Values estimated by a neural network (not calculations):

With ML-r2SCAN+rVV10 with HSE06 band edges, we obtain for the Ba2TiSi2O8(100)/Tm2O2S(0001) heterojunction (remark: 4f levels left out) a valence offset (film less substrate) of -2.4 eV.